# Machine-learning estimates (not calculations)

We ran ML-r2SCAN+rVV10 on Li2MgIn2SnP4 (Pm) (temperature: 300) and found that its mean lattice thermal conductivity with one isotope of each element at 300 K by the Boltzmann equation in r2SCAN is 3.5 W/(m K).
When orthorhombic SrGeO₂S (Cmcm) is calculated with ML-r2SCAN meta-GGA, the mean lattice thermal conductivity with one isotope of each element at 300 K by the Boltzmann equation in r2SCAN is 4.9 W/(m K).
When orthorhombic Eu(SO₃)Cl (Pnma) (300 K) is calculated with ML-r2SCAN meta-GGA, the isotopically pure lattice thermal conductivity is 1.04 W/(m K).
When monoclinic Tb₂Cr₂ClO₈F (C2/c) (300 K) is calculated with ML-r2SCAN meta-GGA, the isotopically pure lattice thermal conductivity is 1.71 W/(m K).
We ran ML-r2SCAN meta-GGA on monoclinic Hf₂TiPb₇O₁₇ (P2₁) (300 K) and found that its isotopically pure lattice thermal conductivity is 1.36 W/(m K).
We ran ML-r2SCAN meta-GGA on monoclinic ScTe₂ (C2/m) (300 K) and found that its isotopically pure lattice thermal conductivity is 3.7 W/(m K).
We ran ML-r2SCAN meta-GGA on orthorhombic CsCaO₂ (Cmcm) and found that its mean lattice thermal conductivity with one isotope of each element at 300 K by the Boltzmann equation in r2SCAN is 2.89 W/(m K).
When monoclinic Zn₃S₂Se (Cc) is calculated with ML-r2SCAN+rVV10, the mean lattice thermal conductivity with one isotope of each element at 300 K by the Boltzmann equation in r2SCAN is 19.1 W/(m K).
We ran ML-r2SCAN+rVV10 on orthorhombic CaAc₇I₁₄Br₉ (Amm2) (300 K) and found that its isotopically pure lattice thermal conductivity is 0.56 W/(m K).
We ran ML-r2SCAN meta-GGA on monoclinic BaHfAg₂As₈P₂ (Pm) (300 K) and found that its isotopically pure lattice thermal conductivity is 1.26 W/(m K).
We ran ML-r2SCAN+U on monoclinic Sr₅Mn₄O₉ (Cm) (300 K) and found that its isotopically pure lattice thermal conductivity is 2.31 W/(m K).
When orthorhombic SrPd(CN)₄ (Cmc2₁) (300 K) is calculated with ML-r2SCAN meta-GGA, the isotopically pure lattice thermal conductivity is 1.17 W/(m K).
When orthorhombic tritantalum pentanitride (300 K) is calculated with ML-r2SCAN meta-GGA, the isotopically pure lattice thermal conductivity is 14.0 W/(m K).
We ran ML-r2SCAN+rVV10 on rhombohedral ordered MgTe₀.₂₅Se₀.₃₇₅S₀.₃₇₅ (R3m) and found that its mean lattice thermal conductivity with one isotope of each element at 300 K by the Boltzmann equation in r2SCAN is 9.1 W/(m K).
When monoclinic Cs₄Na₂Sn₃Se₉ (Pm) (300 K) is calculated with ML-r2SCAN+rVV10, the isotopically pure lattice thermal conductivity is 0.294 W/(m K).
We ran ML-r2SCAN meta-GGA on tetragonal tribarium diphosphide (Ba₃P₂) (I-42d) and found that its mean lattice thermal conductivity with one isotope of each element at 300 K by the Boltzmann equation in r2SCAN is 0.96 W/(m K).
We ran ML-r2SCAN+rVV10 on tetragonal ordered Ba₀.₅Sr₀.₅MgZnAs₂ (P4₂/nmc) and found that its mean lattice thermal conductivity with one isotope of each element at 300 K by the Boltzmann equation in r2SCAN is 2.53 W/(m K).
We ran ML-r2SCAN+rVV10 on orthorhombic Ba₂MgSnSe₅ (Cmc2₁) and found that its mean lattice thermal conductivity with one isotope of each element at 300 K by the Boltzmann equation in r2SCAN is 0.99 W/(m K).
We ran ML-r2SCAN meta-GGA on triclinic GeSi₂O₂ (P1) (300 K) and found that its isotopically pure lattice thermal conductivity is 11.8 W/(m K).
When cubic Al₂In₄B₃N₉ (P-43m) (temperature: 300) is calculated with ML-r2SCAN meta-GGA, the mean lattice thermal conductivity with one isotope of each element at 300 K by the Boltzmann equation in r2SCAN is 25.5 W/(m K).
When LaSnF7 (P21/c) (at 300 K) is calculated with ML-r2SCAN meta-GGA, the isotopically pure lattice thermal conductivity is 1.48 W/(m K).
When tetragonal AlAu₂NbTe₄ (P-42m) (temperature: 300) is calculated with ML-r2SCAN meta-GGA, the mean lattice thermal conductivity with one isotope of each element at 300 K by the Boltzmann equation in r2SCAN is 2.06 W/(m K).
When Ca2AlGeSb (P21/m) (at 300 K) is calculated with ML-r2SCAN meta-GGA, the isotopically pure lattice thermal conductivity is 1.93 W/(m K).
When monoclinic C₁₃H₁₆ClNOS (Cm) is calculated with ML-r2SCAN meta-GGA, the mean lattice thermal conductivity with one isotope of each element at 300 K by the Boltzmann equation in r2SCAN is 1.24 W/(m K).